Output of a DFT surrogate (not simulated directly)

compound, symmetry, system, theory, work function [eV]
Mg2 Na1 P1 Sb1, "P4/nmm, #129", (1 0 0) facet, ML-r²SCAN+rVV10, 3.58
GePd2, P63/mmc, (10-12) surface, ML-r2SCAN meta-GGA, 4.71